According to ML-r2SCAN+rVV10 with HSE06 band edges, the LaAsTe(101)/BaSnO3(100) interface has a valence offset (film less substrate) of 3.06 eV.